Estimates from a network trained on simulations for known or invented materials:

Within ML-r2SCAN+rVV10, a (0001)-oriented Ba$_5$Bi$_3$ surface (space group P6$_3$/mcm) is found to have an electron work function of 1.88 eV. Within ML-r²SCAN, a (110)-oriented NbMnFeGa surface (space group F-43m) is found to have an electron work function of 4.37 eV. Within ML-r²SCAN, a (100)-oriented BaAuSn$_2$ surface (space group Cmcm) is found to have an electron work function of 3.54 eV. a (110)-oriented Cu$_7$Pb surface (space group Fm-3m) was studied in ML-r²SCAN, where its electron work function equals 4.28 eV. Within ML-r²SCAN, a (10-10)-oriented Ti$_6$GaO$_2$ surface (space group P-31m) is found to have an electron work function of 3.43 eV. Within ML-r²SCAN, a (31-2)-oriented Sc$_4$Se$_3$S$_2$ surface (space group C2/m) is found to have an electron work function of 3.51 eV. a (010)-oriented indium(III) phosphide surface (space group Cmcm) was studied in ML-RPBE, where its electron work function equals 4.38 eV. Within ML-r2SCAN+rVV10, the (20-21) surface of Ti2MoAs5 (space group P-6m2) is found to have an electron work function of 4.70 eV.